Estimated by a model fitted to DFT

SiC (F-43m), Bi migration by the vacancy mechanism, 3C, on Si's site, paired with a vacancy of Si, charge -2 by ML-predicted r2SCAN -> hopping barrier for long-range diffusion 3.71 eV